Machine-learning estimates, not calculations

At the estimated HSE06 level, substitutional Be on the In site paired with one Cr atom in an interstitial position at nearest-neighbour distance in zinc-blende InP (F-43m) shows a reaction energy gain for Be_In(-1) + Cr_i(+1) → Be_In–Cr_i(0) of 0.68 eV.
At the ML-HSE06 level, the Cr_i-H_i pair in baddeleyite-type HfO2 shows a binding energy (positive if they attract) (Cr_i(+4) + H_i(+1) → Cr_i–H_i(+5)) of -0.68 eV.
At the ML-HSE06 level, the Cl_N-Sc_Ga complex in wurtzite GaN shows a binding energy evaluated at the valence band's top of 0.18 eV.
At the estimated HSE06 level, As substituting for Hf paired with O replacing a Hf atom in zircon-type HfSiO4 shows a stabilization energy of the pair in As_Hf(-1) + O_Hf(-2) → As_Hf–O_Hf(-3) of 0.83 eV.
According to ML-HSE06, a single Nb atom replacing Ga in the first coordination shell of a single Ge atom replacing In in InGaZnO4 (P2/m) (an ordered alloy) has a binding energy for Ge_In(+1) + Nb_Ga(+2) → Ge_In–Nb_Ga(+3) of -0.44 eV.
According to ML-predicted HSE06, La on Zn's site next to a vacancy of O in wurtzite ZnO has a binding energy (positive if they attract) (Fermi level at the conduction band's bottom) of 0.29 eV.
According to ML-estimated HSE06, a lutetium atom occupying an aluminum site beside germanium at an aluminum site in wurtzite AlN has a binding energy (positive if they attract) (Ge_Al(+1) + Lu_Al(0) → Ge_Al–Lu_Al(+1)) of 0.02 eV.
According to estimated HSE06, the Au_Si-Co_i complex in diamond cubic Si has a binding energy (positive if they attract) (Au_Si(-1) + Co_i(+1) → Au_Si–Co_i(0)) of 1.04 eV.
According to ML-estimated HSE06, Si on Al's site next to interstitial Cu in α-Al2O3 has a binding energy (positive if they attract) (Si_Al(-1) + Cu_i(-1) → Si_Al–Cu_i(-2)) of 2.17 eV.
At the ML-predicted HSE06 level, one Be atom in place of a host Ge atom in the first coordination shell of Fe at an interstitial site in germanium shows a E_B (neutral) of 1.36 eV.
At the ML-HSE06 level, a nearest-neighbor pair of O on the As site and Na at an In site in CuAu-I ordered InGaAs2 (P-4m2) (an ordered alloy) shows a binding energy (positive if they attract) (Fermi level at the valence band's top) of 1.4 eV.
According to estimated HSE06, a nearest-neighbor pair of a Cr interstitial and a Zn atom occupying an In site in bixbyite In2O3 (Ia-3) has a fixed-charge binding energy for Zn_In(-1) + Cr_i(+3) → Zn_In–Cr_i(+2) of 2.04 eV.
At the surrogate HSE06 level, a complex of substitutional Ta on the Zn site and the Si_Se substitutional defect at nearest-neighbour separation in zinc-blende ZnSe shows a binding energy of the +1 complex of 0.46 eV.
According to estimated HSE06, Mo occupying one Cd site immediately neighbouring substitutional Ag on the Cd site in sphalerite-type CdTe has a binding energy when E_F lies at the valence band's top of 0.22 eV.
According to ML-HSE06, a complex of a Ga_W substitution and Na at a W site in bulk 2H-WSe2 has a charge-conserving binding energy for Ga_W(-1) + Na_W(0) → Ga_W–Na_W(-1) of 1.16 eV.
According to ML-predicted HSE06, the nearest-neighbour pair of the B_Si substitutional defect and the S-on-Si substitution in 3C-SiC (F-43m) has an equilibrium binding energy at the valence band's top of 0.72 eV.
At the estimated HSE06 level, calcium replacing a gallium atom next to substitutional antimony on the gallium sublattice in beta-Ga2O3 (C2/m) shows a binding energy of the pair in charge state -1 of 0.13 eV.
At the surrogate HSE06 level, the nearest-neighbour configuration of the I_Sb substitutional defect and an empty Ga lattice site in zinc-blende GaSb (F-43m) shows a binding energy (positive if they attract) (Fermi level at the valence band's top) of 1.34 eV.
According to surrogate HSE06, substitutional N on the O site as a nearest neighbour of the In_Zr substitutional defect in monoclinic ZrO2 has a neutral complex dissociation energy of 1.95 eV.
At the ML-HSE06 level, a complex of Be replacing a Mg atom and substitutional Fe on the Mg sublattice in rock-salt MgO shows a Fermi-level-dependent binding energy at the conduction band's bottom of 0.41 eV.
According to ML-predicted HSE06, a vacant O site in the first coordination shell of the Fe-on-Ti substitution in rutile TiO2 (P42/mnm) has a stabilization energy of the pair in Fe_Ti(-1) + v_O(+2) → Fe_Ti–v_O(+1) of 0.24 eV.
At the ML-estimated HSE06 level, a nearest-neighbor pair of O substituting for N and Fe on the B site in c-BN shows a binding energy at E_F = the valence band's top of -0.11 eV.
According to ML-estimated HSE06, Ti substituting for B next to a Zr_B substitution in cubic BAs (F-43m) has a binding energy (positive if they attract) (Ti_B(0) + Zr_B(+1) → Ti_B–Zr_B(+1)) of 0.15 eV.
According to estimated HSE06, F in place of one O atom paired with a F atom occupying an O site in ZrSiO4 (I41/amd) has a neutral complex dissociation energy of 1.89 eV.
According to estimated HSE06, Br on F's site next to Cl on F's site in fluorite CaF2 has a neutral complex dissociation energy of 0.67 eV.
At the ML-HSE06 level, the first-neighbour pair formed by substitutional Al on the C site and an interstitial N atom in C (Fd-3m) shows an energy released by the reaction Al_C(-1) + N_i(0) → Al_C–N_i(-1) of 0.69 eV.
According to ML-predicted HSE06, F occupying one P site with Cd occupying one Ga site as its nearest neighbour in zinc-blende GaP has a binding energy (positive if they attract) (Cd_Ga(-1) + F_P(0) → Cd_Ga–F_P(-1)) of 0.79 eV.
According to ML-predicted HSE06, the Si_Ga-Ti_Ga complex in zinc-blende GaAs has a binding energy associated with Si_Ga(+1) + Ti_Ga(+1) → Si_Ga–Ti_Ga(+2) of -0.28 eV.
At the surrogate HSE06 level, the 1NN complex of an interstitial Cu atom with P occupying one Si site in α-quartz SiO2 shows an association energy for P_Si(+1) + Cu_i(-1) → P_Si–Cu_i(0) of 2.72 eV.
According to estimated HSE06, the Ga_Sn-Li_Sn complex in rutile SnO2 has a pair binding energy (Ga_Sn(-1) + Li_Sn(-2) → Ga_Sn–Li_Sn(-3)) of -0.23 eV.
According to estimated HSE06, one Nb atom in place of a host Si atom paired with a single Ta atom replacing Si at nearest-neighbour distance in β-Si3N4 (P63/m) has a binding energy, neutral complex from neutral partners of 1.22 eV.
At the surrogate HSE06 level, a complex of Ga in place of one Ge atom and a Pd atom occupying a Ge site in zinc-blende SiGe (an ordered alloy) shows a binding energy (positive if they attract) (Ga_Ge(-1) + Pd_Ge(+1) → Ga_Ge–Pd_Ge(0)) of 0.37 eV.